{"compound": "Ca2Al2InGe3", "space_group": "Cm", "method": "ML-r2SCAN", "Poisson ratio": 0.27}
{"compound": "monoclinic Hf2Ta2Ti7Y", "space_group": "C2/m, #12", "method": "ML-r2SCAN", "Poisson ratio": 0.34}
{"compound": "cubic Er3InN", "space_group": "Pm-3m, #221", "method": "ML-r2SCAN", "Poisson ratio": 0.20}
{"compound": "Sc4CrRu2", "space_group": "R-3m", "method": "ML-r2SCAN", "Poisson ratio": 0.35}